* Fe6Ga2B in Fm-3m: ML-DFT-PBEsol electrical resistivity at 300 K 43.7 micro-ohm cm
* P-421m BaS3(101) on P-3m1 MgBr2(0001): ML-r2SCAN+rVV10 with HSE06 band edges ΔEv (BaS3 relative to MgBr2) 3.10 eV
* TeO2 in P212121, Sn on Te's site: ML-DD-RSH-CAM (remark: further charges may be stable) acceptor level (0/1−) above Ev 2.82 eV
* Zn3Al2SeS5 in R3: ML-DFT-r2SCAN mh* 1.62 mₑ
* Ba4FeNbO8 in P21/c, (11-3) surface, from the bulk band edges: ML-DFT-r2SCAN E_vac − E_VBM 3.70 eV
* monolayer MoTe2 on WSi2(110): ML-r2SCAN+rVV10 rigid work of separation 0.99 J/m2
* K2MnAs2O6 in P21: ML-r2SCAN+U+rVV10 average electron effective mass 0.73 mₑ
* HfMnCu2S4 in R32, rhombohedral: ML-r2SCAN+rVV10 formation energy from the elements -0.99 eV per atom
* Hf3Ga4O12 in P-1, triclinic, neutral Vac_O center, O-rich growth conditions: ML-DFT-r2SCAN formation energy 4.76 eV
* HgBeSi2P4 in I-4, tetragonal: ML-r2SCANh static dielectric constant ε0 11.8
* GeSe2 (germanium diselenide) in P2_1/c, monoclinic, As_Se center: ML-r2SCAN+rVV10 with HSE06 band edges (remark: further charges may be stable) acceptor level (0/1−) above Ev 1.39 eV
* TiPdRh2Mn4 in I4/mmm, tetragonal: ML-DFT-r2SCAN predicted band-gap energy 0.00 eV
* TiN(001) on RuO2(101) (rutile structure): ML-r2SCAN+rVV10 (remark: this method failed a lab check) ideal work of separation (W_sep) 2.64 J/m2
* Sr2Ta15O32 in R-3m: ML-DFT-r2SCAN B0 179 GPa
* NiMnSb(110) (F-43m) deposited on MoO3(100) (Pnma): ML-r2SCAN+rVV10 with HSE06 band edges (remark: this method failed a lab check) electron barrier height 0.29 eV
* Bi3Pd2Sr3(010) surface in Cmcm, orthorhombic: an ML model of the study of adsorption in HSE06+D4 (starting from r2SCAN+rVV10's structures) adsorption energy ΔE_S calculated with HSE06+D4 -1.47 eV